Neural-network predictions for materials that may not exist (not simulated directly).

compound  symmetry  system  method  remark  result
W2MoN3  P4mm  (100) surface  ML-r2SCAN meta-GGA  -  work function 4.26 eV
Ca12Po2S11Se3  Pm  -  ML-DD-r2SCANH with spin-orbit coupling  -  predicted band gap 1.54 eV
Ni2ScIn  Fm-3m  -  ML-r2SCAN meta-GGA  without LO-TO splitting  top optical phonon 227 cm-1
Y2Ge2O7 (yttrium pyrogermanate)  C2/m  (110) surface plane  ML-r2SCAN meta-GGA  -  adsorption energy of H by r2SCAN 1.09 eV
melt-quenched amorphous PTaNaAlOx (P:Ta:Na:Al = 64:18:13:5)  -  -  ML-r2SCAN+rVV10  a learned potential made the glass  density 3.48 g/cm³
In0.1875Al0.375Ga0.4375As/Al0.25In0.75As heterostructure, coherently strained to (001)-oriented InP  -  -  ML-HSE06 with spin–orbit coupling  this method failed a lab check  hole barrier from the first layer into the second -0.02 eV
melt-quenched amorphous La-Si-Ti-O-N (cation ratio La:Si:Ti = 61:35:4, N/(N+O) = 0.1)  -  -  ML-r2SCAN meta-GGA  a learned potential made the glass  formation energy -3.25 eV/atom
LiMoNbO6 (110)  P-421m  -  ML-r2SCAN meta-GGA  -  surface energy 0.58 J/m2
CuNi2Pt (112)  P4/mmm  -  an ML model of the study of adsorption in HSE06 (starting from r2SCAN's structures)  -  adsorption energy of OH by HSE06 0.00 eV
Hf3MgS14Ti5  C2/m  -  ML-r2SCAN+rVV10  -  energy of formation -1.70 eV/atom
GaAs0.0625Sb0.9375/CdS0.6875Te0.3125 on AlAs(001)  -  -  ML-HSE06 with spin–orbit coupling  this method failed a lab check  hole barrier from the first layer into the second 1.35 eV
InN3SiSn  Pna21  temperature: 300  ML-r2SCAN meta-GGA  -  mean lattice thermal conductivity with one isotope of each element at 300 K by the Boltzmann equation in r2SCAN 14.6 W/(m K)